Task: estimate the ML-HSE06 + spin-orbit coupling result for the In₀.₂₅Ga₀.₇₅As₀.₁₂₅Sb₀.₈₇₅/InAs interface, coherently strained to (001)-oriented ZnS (remark: this method failed a lab check).
Answer: electron barrier from the first layer into the second -0.5 eV

Q: What does ML-HSE06 + spin-orbit coupling give for the ZnSe/ZnS₁₋ₓTeₓ (x = 0.5625) interface, coherently strained to (110)-oriented GaAs (remark: this method failed a lab check)?
A: The electron barrier from the first layer into the second is 0.4 eV.

Q: What does ML-HSE06 + spin-orbit coupling give for the InₓGa₁₋ₓAs (x = 0.5625)/ZnS₁₋ₓTeₓ (x = 0.75) interface, coherently strained to (001)-oriented AlP (remark: this method failed a lab check)?
A: The electron barrier from the first layer into the second is 0.6 eV.

Task: estimate the ML-HSE06 + spin-orbit coupling result for the InₓAl₁₋ₓSb (x = 0.875)/In₀.₄₃₇₅Al₀.₄₃₇₅Ga₀.₁₂₅Sb interface, coherently strained to (001)-oriented InAs (remark: this method failed a lab check).
Answer: electron barrier from the first layer into the second 0.3 eV

Q: What does ML-HSE06 + spin-orbit coupling give for In0.125Ga0.875As0.5P0.5/Al0.1875Ga0.8125As on In0.5Ga0.5P(001) (remark: this method failed a lab check)?
A: The electron barrier from the first layer into the second is 0.0 eV.

Q: What does ML-HSE06 + spin-orbit coupling give for GaAs0.5Sb0.5/Zn0.1875Cd0.8125S0.625Te0.375 on InP(001) (remark: this method failed a lab check)?
A: The electron barrier from the first layer into the second is -0.2 eV.

Q: What does ML-HSE06 + spin-orbit coupling give for the ZnₓCd₁₋ₓSe (x = 0.4375)/CdₓMg₁₋ₓSe (x = 0.5625) interface, coherently strained to (001)-oriented InP (remark: this method failed a lab check)?
A: The electron barrier from the first layer into the second is 0.2 eV.

Task: estimate the ML-HSE06 + spin-orbit coupling result for the CdS₁₋ₓTeₓ (x = 0.4375)/Cd₀.₅₆₂₅Mg₀.₄₃₇₅S₀.₂₅Se₀.₇₅ interface, coherently strained to (001)-oriented InP (remark: this method failed a lab check).
Answer: electron barrier from the first layer into the second 0.2 eV